# Output of a DFT surrogate for possibly hypothetical materials (not simulated directly)

* C14H11EuN2O11 [P-1]: ML-r2SCAN+rVV10 hole mass 12.7 m_e
* NaScHfS4 [Imma]: ML-DFT (r2SCAN) hole mass 0.87 m_e
* Al$_{2}$ZrCa$_{3}$CO$_{10}$ [P$\bar{1}$, triclinic]: ML-DFT (r2SCAN) hole mass 4.1 m_e
* Ce$_{2}$Rb$_{3}$K$_{4}$CsSb$_{6}$Se$_{16}$ [P1, triclinic]: ML-r2SCAN+rVV10 hole mass 26.7 m_e
* MoRa$_{3}$O$_{5}$Cl$_{2}$ [Cmcm, orthorhombic]: ML-DFT (r2SCAN) hole mass 3.5 m_e
* TcIn$_{2}$I$_{2}$Br$_{4}$ [C2/m, monoclinic]: ML-r2SCAN+rVV10 hole mass 1.20 m_e
* C4H5BrN2Sn [Pca21]: ML-r2SCAN+rVV10 hole mass 2.01 m_e
* CeScTeH3S [P-1]: ML-DFT (r2SCAN) hole mass 1.05 m_e
* CoSr$_{3}$Sb$_{2}$O$_{9}$ [P6$_{3}$/mmc, hexagonal]: ML-r2SCAN+U hole mass 4.6 m_e
* Rb2MoOCl5 [I4mm]: ML-r2SCAN+U hole mass 7.4 m_e
* Ca$_{2}$K$_{3}$SbAs$_{3}$O$_{13}$ [P$\bar{1}$, triclinic]: ML-DFT (r2SCAN) hole mass 15.4 m_e
* Sr3Nb4O8Te [P21/m]: ML-DFT (r2SCAN) hole mass 0.76 m_e
* LiPdCl4 [P21/c]: ML-r2SCAN+rVV10 hole mass 4.6 m_e
* GaAg$_{3}$SiO$_{5}$ [P$\bar{3}$m1, trigonal]: ML-r2SCAN+rVV10, averaged at 300 K mean hole mass 1.99 mₑ
* C$_{16}$H$_{13}$BrTa$_{2}$O$_{3}$ [I4$_{1}$/a, tetragonal]: ML-r2SCAN+rVV10 hole mass 11.1 m_e
* MnBaF$_{4}$ [I4$_{1}$/acd, tetragonal]: ML-r2SCAN+U hole mass 19.7 m_e